CsLi$_2$(OH)$_3$ [#11]
functional: ML-HSE06
ion-clamped dielectric constant: 2.47

a-Al-Ge-B-O (cation ratio Al:Ge:B = 62:20:18)
functional: ML-r2SCAN+rVV10
remark: a learned potential made the glass
energy of formation ΔE$_f$: -2.74 eV per atom

CrSi11O25 [P1]
functional: ML-HSE06
estimated bandgap energy: 3.83 eV

strontium trisulfide [#113], N substitutional on S
functional: ML-HSE06
remark: further charges may be stable
(-/0) acceptor level above the valence band: 1.67 eV

FeSi$_3$ [#129]
functional: ML-r2SCAN
modulus of rigidity (G): 101 GPa

amorphous germanium-silicon-antimony-tellurium-selenium (21 at.% Ge, 9 at.% Si, 19 at.% Sb, 48 at.% Te and 3 at.% Se)
functional: ML-HSE06
remark: a learned potential made the glass
estimated energy gap excluding band tails: 1.36 eV

Zr$_2$SeS$_3$ [#12], Al substitutional on Zr
functional: ML-r2SCAN+rVV10 with HSE06 band edges
remark: further charges may be stable
(-/0) acceptor level above the valence band: 0.14 eV

RbGe$_2$Se$_6$ [#71]
functional: ML-r2SCAN
modulus of rigidity (G): 7.1 GPa